"ScNaRb₂I₆","ML-estimated band-gap energy","3.1 eV"